Properties predicted by machine learning for materials that may not exist (not calculations):

## Al2LaNa3S6 (C2/m, No. 12)
ML-DFT (r2SCAN) results
predicted minimum direct band gap with spin-orbit coupling: 3.03 eV

## Re2O13S2 (Pba2, No. 32)
ML-r2SCAN+rVV10 results
predicted minimum direct band gap with spin-orbit coupling: 2.80 eV

## MgSnGe2H6Br6 (P-4)
ML-hybrid DFT (HSE06) results
predicted minimum direct band gap with spin-orbit coupling: 3.37 eV

## LiV2S2 (Cc, No. 9)
ML-r2SCAN+rVV10 results
predicted minimum direct band gap with spin-orbit coupling: 0.46 eV

## Sr3Al2O6 (P-1)
ML-hybrid DFT (HSE06) results
predicted minimum direct band gap with spin-orbit coupling: 5.15 eV

## ScCuCaSrO3S (P4/nmm, No. 129)
ML-hybrid DFT (HSE06) results
predicted minimum direct band gap with spin-orbit coupling: 2.98 eV

## Ag2K3CsSb2 (Pm, No. 6)
ML-r2SCAN+rVV10 results
predicted minimum direct band gap with spin-orbit coupling: 1.41 eV

## UK3S4 (P4/nmm, No. 129)
ML-r2SCAN+rVV10 results
predicted minimum direct band gap with spin-orbit coupling: 0.91 eV